Machine-learning estimates.

When the Ir_Rh–Rh_Ir double antisite in IrRh5Ta4 [P-1, #2] (charge: 0) is calculated with ML-r2SCAN, the energy cost of swapping two nearby atoms is -0.15 eV. When rhombohedral KHoS2(10-11) with a cubic YSb(100) overlayer is calculated with ML-r2SCAN+rVV10 with HSE06 band edges (remark: this method failed a lab check; 4f levels left out), the n-type SBH is 0.76 eV. We ran ML-r2SCAN on CdMg3Se4 [I-42m] and found that its ε_elec from r2SCAN is 4.70. When tetragonal SrMoO4(001) on a trigonal SiO2(10-11) substrate, lattice match 2 is calculated with ML-r2SCAN+rVV10 with HSE06 band edges, the E_v(SrMoO4) - E_v(SiO2) is 0.26 eV. We ran ML-r2SCAN+rVV10 on hexagonal Be(0001) on α-NaFeO2-type KBiS2(10-14) (remark: this method failed a lab check) and found that its ideal work of separation is 0.74 J/m². When cubic Ge(100) on t-HfO2(100) is calculated with ML-r2SCAN+rVV10 (remark: this method failed a lab check), the ideal work of separation is 1.09 J/m². When Ga(010) on Sr-terminated orthorhombic perovskite-type SrZrO3(101) is calculated with ML-r2SCAN+rVV10 with HSE06 band edges, the n-type SBH is 1.42 eV. We ran ML-r2SCAN on MgTiCoCu [F-43m] and found that its plasma frequency is 3.65 eV.